At the ML-HSE06 hybrid DFT level, LiBaSb (space group P63/mmc) shows an ion-clamped dielectric constant of 8.5. According to ML-r2SCAN meta-GGA, a (101)-oriented Rb6H4S surface (space group Cmcm, orthorhombic) has a surface formation energy of 0.21 J/m^2. According to ML-r2SCAN+rVV10 with HSE06 band edges, Sr on Ag's site in AgCuZnSnSe4 (space group I-4) (remark: further charges may be stable) has an ε(1+/0) − Ev of 0.70 eV. According to ML-r2SCAN+rVV10 with HSE06 band edges, P4mm PbTiO3(100) on P-421m BaSe3(100) has a valence-band offset (film minus the substrate) of -0.57 eV. At the ML-r2SCAN+rVV10 level, Sr2Cu2ZrSe5 (space group Cmcm) (remark: without LO-TO splitting) shows a top zone-centre optical mode of 230 cm^-1. At the ML-r2SCAN+rVV10 level, the rock salt-type NaF(001)/Zn(0001) interface (remark: this method failed a lab check) shows a work of interfacial separation per unit area of 0.31 J/m^2. At the ML-r2SCAN meta-GGA level, a neutral Rh monovacancy in VRh6Zn5 (space group Cmmm, orthorhombic) (Rh-rich) shows a defect formation enthalpy ΔHf of 1.57 eV. According to ML-r2SCAN+rVV10, a (001)-oriented MgSi2O5 surface (space group Cmce, orthorhombic) has a VBM depth below vacuum of 6.87 eV. According to ML-r2SCAN+U, Te2P6WO21 (space group P21/c, monoclinic) has a shear elastic modulus of 24.0 GPa. At the ML-r2SCAN meta-GGA level, Zn2CuSn2Au3 (space group C2/m, monoclinic) shows a shear elastic modulus of 22.7 GPa. According to ML-r2SCAN meta-GGA, a-HfO2 covered by Fe3Au (remark: a learned potential made the glass; this method failed a lab check) has a gate electrode EWF of 4.36 eV. At the ML-r2SCAN meta-GGA level, a (10-1)-oriented Na2Ta5N8 surface (space group P2/c, monoclinic) shows a surface formation energy of 0.99 J/m^2.